Estimates for ideal, clean interfaces

Within ML-r2SCAN+rVV10, Al(111) in contact with BeAl₂O₄(101) (remark: this method failed a lab check: a work of adhesion's change between two substrates) is found to have an ideal work of separation of 1.14 J/m2.
a tetragonal IrO₂(100)/hexagonal TaSi₂(10-11) junction was studied in ML-r2SCAN+rVV10, where its ideal work of separation equals 4.85 J/m2.
a cubic Nb₃Au(110)/orthorhombic PtSi(101) junction was studied in ML-r2SCAN+rVV10, where its ideal work of separation equals 4.13 J/m2.
Within ML-r2SCAN+rVV10, I4/mmm MoSi2(001) on Fm-3m Li2O(111) (remark: this method failed a lab check: work of separation) is found to have an ideal work of separation of 0.54 J/m2.
a cubic Na(110)/monoclinic MgWO₄(010) junction was studied in ML-r2SCAN+rVV10 (remark: this method failed a lab check: work of separation), where its ideal work of separation equals 0.55 J/m2.
Within ML-r2SCAN+rVV10, a cubic HfIr₃(111)/orthorhombic YScO₃(110) junction (remark: this method failed a lab check: work of separation) is found to have an ideal work of separation of 2.11 J/m2.
Within ML-r2SCAN+rVV10, Fm-3m HfB12(111) on P63/mmc Ti3SiC2(0001) is found to have an ideal work of separation of 8.27 J/m2.
Within ML-r2SCAN+rVV10, P4/mmm NbIr(100) on P4/mmm TiAl(101) is found to have an ideal work of separation of 5.15 J/m2.
Rh(001) in contact with WSi₂(110) was studied in ML-r2SCAN+rVV10 (remark: this method has passed no lab check, and failed one on pairs that react), where its ideal work of separation equals 5.27 J/m2.
a tetragonal TiAl₃(001)/hexagonal NbN(10-11) junction was studied in ML-r2SCAN+rVV10, where its ideal work of separation equals 3.99 J/m2.
Within ML-r2SCAN+rVV10, Fd-3m Si(111) on C2/m Ga2O3(100) is found to have an ideal work of separation of 1.06 J/m2.
Cmcm Nb2B3(010) on Pnma AlO2H(100) was studied in ML-r2SCAN+rVV10 (remark: this method failed a lab check: work of separation), where its ideal work of separation equals 0.64 J/m2.